{"formula": "Ti8C3ON4", "sg": "R-3m", "xc": "ML-r²SCAN", "remark": "without LO-TO splitting", "ω_max(Γ) [1/cm]": 686}
{"formula": "K3La2AcS6", "sg": "C2/m", "xc": "ML-r2SCAN+rVV10", "remark": "without LO-TO splitting", "ω_max(Γ) [1/cm]": 256}
{"formula": "KAlO2", "sg": "R-3m", "xc": "ML-r²SCAN", "remark": "without LO-TO splitting", "ω_max(Γ) [1/cm]": 687}
{"formula": "Sm3BiO6", "sg": "Ia-3", "xc": "ML-r²SCAN", "remark": "without LO-TO splitting", "ω_max(Γ) [1/cm]": 540}
{"formula": "Ba3SnSi2O8", "sg": "P-3m1", "xc": "ML-r²SCAN", "remark": "without LO-TO splitting", "ω_max(Γ) [1/cm]": 983}
{"formula": "ThZnFe3Ir3", "sg": "R-3c", "xc": "ML-r²SCAN", "remark": "without LO-TO splitting", "ω_max(Γ) [1/cm]": 298}
{"formula": "ErAgTe2O8", "sg": "I-4", "xc": "ML-r²SCAN", "remark": "without LO-TO splitting", "ω_max(Γ) [1/cm]": 760}
{"formula": "SrSn2F6", "sg": "C2/m", "xc": "ML-r2SCAN+rVV10", "remark": "without LO-TO splitting", "ω_max(Γ) [1/cm]": 466}